Approximate values from a learned model

When a-Al₆In₇Sb₃₁Se₅₆ is calculated with ML-r2SCAN+rVV10 (remark: a learned potential made the glass), the material density is 5.15 g cm⁻³.
We ran ML-r2SCAN on Co₃₁Fe₄₄Nb₁₃Zr₁₂ amorphous alloy (remark: a learned potential made the glass) and found that its material density is 8.01 g cm⁻³.
When a-As₄₃Se₂₃Te₃₄ is calculated with ML-r2SCAN+rVV10 (remark: a learned potential made the glass), the material density is 5.02 g cm⁻³.
When a-TaCaOxNy (Ta:Ca = 97:3, O:N = 37:63) is calculated with ML-r2SCAN+rVV10 (remark: a learned potential made the glass), the material density is 9.04 g cm⁻³.
When a-Hf₀.₅₁Bi₀.₂₅K₀.₂₄O₁.₅₁₅ is calculated with ML-r2SCAN+rVV10 (remark: a learned potential made the glass), the material density is 7.82 g cm⁻³.
When a-B₁₄Co₇Ir₆₃Te₁₆ is calculated with ML-r2SCAN (remark: a learned potential made the glass), the material density is 14.51 g cm⁻³.
We ran ML-r2SCAN+rVV10 on a-S₉Sb₅Se₁₄Zr₇₂ (remark: a learned potential made the glass) and found that its material density is 6.39 g cm⁻³.
When a-Hf₀.₇B₀.₃O₁.₈₅ is calculated with ML-r2SCAN+rVV10 (remark: a learned potential made the glass), the material density is 7.71 g cm⁻³.